Estimates for ideal, clean interfaces

estimated r2SCAN+rVV10 run on Fe2B(101)/CaMg2As2(10-11) junction (remark: this method failed a lab check: work of separation) finished: work per unit area to separate the interface into two free surfaces = 1.38 J/m²
estimated r2SCAN+rVV10 run on R32 Ni3Se2(10-11) on P6/mmm ZrB2(11-20) finished: work per unit area to separate the interface into two free surfaces = 2.46 J/m²
estimated r2SCAN+rVV10 run on Fm-3m Rh(110) on Pcca BiGaO3(001) (remark: this method failed a lab check: work of separation) finished: work per unit area to separate the interface into two free surfaces = 1.35 J/m²
estimated r2SCAN+rVV10 run on PdTe(0001)/Ir3Si(001) junction finished: work per unit area to separate the interface into two free surfaces = 2.93 J/m²